Estimates, from a fitted model

# ML-estimated heat of formation [eV/atom]; ML-estimated volume per atom [Å³]; ML-estimated Debye temperature Θ_D [K]; ML-estimated indentation hardness [GPa]
Sc3SbS7, -1.6, 21.5, 321, 3.01
TmGaW3O12, -2.5, 13.57, 340, 6.9
Ta2Hg, 0.06, 18.52, 243, 3.19
Be3As2 (beryllium arsenide), -0.28, 14.31, 495, 6.0
Fe2MnO4F2, -2.0, 10.80, 517, 7.0
Cs0.1Pb0.9O1.968, -1.0, 14.94, 265, 4.28
MoRu3, -0.06, 14.02, 482, 5.8
Li2N2, -0.33, 9.28, 576, 2.16
Yb3Co5O12, -2.2, 10.63, 463, 11.9
Cu2.01Mn0.99SnS4, -0.60, 20.5, 276, 2.64
Fe0.514Os2.056Al0.22O4, -1.3, 10.66, 408, 13.8
CaIn2Hg3O7, -1.4, 14.62, 244, 4.38
Na5TaO5 (C2/c), -2.3, 14.00, 393, 3.37
CsIBr2 (cesium dibromoiodide), -1.2, 39.3, 103, 0.424
Cd4Te3S, -0.56, 31.0, 166, 0.86
NaZnN, -0.23, 12.94, 461, 5.2